| Formula | Space group | Theory | Plasma frequency [eV] |
|---|---|---|---|
| Sr2TiO3 | No. 71 | ML-r2SCAN | 1.2 |